Surrogate-model predictions

- hexagonal Re(0001) on a NaCl-type HoS(100) substrate: ML-predicted r2SCAN+rVV10 separation work 2.3 J/m²
- F-43m BeS(111)B on P-3m1 MgBr2(0001): ML-predicted r2SCAN+rVV10 separation work 0.3 J/m²
- cubic CoSi2(110) on a hexagonal TaB2(10-11) substrate: ML-predicted r2SCAN+rVV10 separation work 3.2 J/m²
- cubic YIr2(110) on a MAX-phase Ti2GaN(0001) substrate: ML-predicted r2SCAN+rVV10 separation work 5.1 J/m²
- monoclinic TiS3(10-1) on a Th3P4-type Th3Sb4(110) substrate: ML-predicted r2SCAN+rVV10 separation work 0.8 J/m²
- P4/mbm Ta3B2(111) on Pnma Co2Si(101): ML-predicted r2SCAN+rVV10 separation work 5.4 J/m²
- P21/c Pt5Se4(001) on Pm-3m NbIr3(100): ML-predicted r2SCAN+rVV10 separation work 2.9 J/m²
- orthorhombic TiSi(210) on a body-centered cubic Nb(100) substrate: ML-predicted r2SCAN+rVV10 separation work 3.5 J/m²